Crystal & Method & Remark & Estimated Tauc gap [eV] \\
\hline
Al₀.₅₁Hf₀.₃Ti₀.₁Ta₀.₀₉O₁.₇₉ glass & ML-r2SCAN with HSE06's shift & a learned potential made the glass; this method failed a lab check & 4.39 \\
Ga₀.₂₃Ge₀.₂₃Te₀.₁₅Se₀.₃₉ glass & ML-r2SCAN with HSE06's shift & a learned potential made the glass; this method failed a lab check & 1.01 \\
La₀.₅₆Ta₀.₄₄O₁.₉₄ glass & ML-r2SCAN with HSE06's shift & a learned potential made the glass; this method failed a lab check & 5.13 \\
La₀.₇₃Si₀.₁₈Al₀.₀₅Zr₀.₀₄O₁.₆₁ glass & ML-r2SCAN with HSE06's shift & a learned potential made the glass; this method failed a lab check & 5.38 \\
Al₀.₅₉La₀.₂₅Zn₀.₁₆O₁.₄₂ glass & ML-r2SCAN with HSE06's shift & a learned potential made the glass; this method failed a lab check & 5.37 \\
amorphous La56Ti33Hf11 oxide & ML-r2SCAN with HSE06's shift & a learned potential made the glass; this method failed a lab check & 4.66 \\
silicon aluminum lead oxynitride glass (Al/(Si+Al+Pb) = 0.47, Pb/(Si+Al+Pb) = 0.06, N/(N+O) = 0.39) & ML-r2SCAN with HSE06's shift & a learned potential made the glass; this method failed a lab check & 4.51 \\
amorphous La57Ba43 oxide & ML-r2SCAN with HSE06's shift & a learned potential made the glass; this method failed a lab check & 4.26 \\
amorphous Lu34Ti29Ba21Al16 oxide & ML-r2SCAN with HSE06's shift & a learned potential made the glass; this method failed a lab check & 4.61 \\
La₀.₃₂Al₀.₂₈Ti₀.₂₃Zr₀.₁₇O₁.₇ glass & ML-r2SCAN with HSE06's shift & a learned potential made the glass; this method failed a lab check & 4.65 \\
amorphous Te71Si17Ti8Al4 oxide & ML-r2SCAN with HSE06's shift & a learned potential made the glass; this method failed a lab check & 3.66 \\
Hf₀.₄₅Zr₀.₃₁La₀.₂₄O₁.₈₈ glass & ML-r2SCAN with HSE06's shift & a learned potential made the glass; this method failed a lab check & 5.31 \\
Al₀.₃₈P₀.₃₈Sr₀.₂₄O₁.₇₆ glass & ML-r2SCAN with HSE06's shift & a learned potential made the glass; this method failed a lab check & 6.71 \\
Si₀.₅₁Hf₀.₃₃Ge₀.₁₆O₂ glass & ML-r2SCAN with HSE06's shift & a learned potential made the glass; this method failed a lab check & 5.95 \\
Ge₀.₁₇Si₀.₄₁Te₀.₁₅Se₀.₂₇ glass & ML-r2SCAN with HSE06's shift & a learned potential made the glass; this method failed a lab check & 1.11 \\
silicon magnesium boron oxynitride glass (Mg/(Si+Mg+B) = 0.37, B/(Si+Mg+B) = 0.22, N/(N+O) = 0.06) & ML-r2SCAN with HSE06's shift & a learned potential made the glass; this method failed a lab check & 6.10 \\
amorphous Nb51Ti21Ba21La7 oxide & ML-r2SCAN with HSE06's shift & a learned potential made the glass; this method failed a lab check & 4.38 \\
bismuth lanthanum oxynitride glass (La/(Bi+La) = 0.1, N/(N+O) = 0.57) & ML-r2SCAN with HSE06's shift & a learned potential made the glass; this method failed a lab check & 1.92 \\
Al₀.₉₂Mg₀.₀₈O₁.₄₆ glass & ML-r2SCAN with HSE06's shift & a learned potential made the glass; this method failed a lab check & 5.40 \\
silicon aluminum oxynitride glass (Al/(Si+Al) = 0.26, N/(N+O) = 0.15) & ML-r2SCAN with HSE06's shift & a learned potential made the glass; this method failed a lab check & 6.03 \\
amorphous Sc86Nb14 oxide & ML-r2SCAN with HSE06's shift & a learned potential made the glass; this method failed a lab check & 4.66 \\
Y₀.₆₆Si₀.₂₅In₀.₀₉O₁.₆₂₅ glass & ML-r2SCAN with HSE06's shift & a learned potential made the glass; this method failed a lab check & 5.10 \\
La₀.₈₉B₀.₀₇Al₀.₀₄O₁.₅ glass & ML-r2SCAN with HSE06's shift & a learned potential made the glass; this method failed a lab check & 4.99 \\
La₀.₀₆As₀.₂₁S₀.₇₃ glass & ML-r2SCAN with HSE06's shift & a learned potential made the glass; this method failed a lab check & 2.14 \\
amorphous Si90Al10 oxynitride with 28% N & ML-r2SCAN with HSE06's shift & a learned potential made the glass; this method failed a lab check & 5.67 \\
hafnium phosphorus silicon oxynitride glass (P/(Hf+P+Si) = 0.25, Si/(Hf+P+Si) = 0.15, N/(N+O) = 0.17) & ML-r2SCAN with HSE06's shift & a learned potential made the glass; this method failed a lab check & 4.64 \\
Si₀.₅₄B₀.₂₆Y₀.₂O₁.₇₇ glass & ML-r2SCAN with HSE06's shift & a learned potential made the glass; this method failed a lab check & 6.73 \\
Al₀.₄₁Ta₀.₃₉Ga₀.₂O₁.₈₉ glass & ML-r2SCAN with HSE06's shift & a learned potential made the glass; this method failed a lab check & 4.93 \\
sodium lanthanum oxynitride glass (La/(Na+La) = 0.33, N/(N+O) = 0.69) & ML-r2SCAN with HSE06's shift & a learned potential made the glass; this method failed a lab check & 2.22 \\
Ti₀.₃₆Al₀.₃₂Hf₀.₂₈Zr₀.₀₄O₁.₈₄ glass & ML-r2SCAN with HSE06's shift & a learned potential made the glass; this method failed a lab check & 4.28 \\
Ca₀.₃₈Ti₀.₃₃Al₀.₂₉O₁.₄₇₅ glass & ML-r2SCAN with HSE06's shift & a learned potential made the glass; this method failed a lab check & 4.73 \\
ZnO/La2O3-doped HfO2 glass (9.4 mol% ZnO and 4.2 mol% La2O3) & ML-r2SCAN with HSE06's shift & a learned potential made the glass; this method failed a lab check & 5.42 \\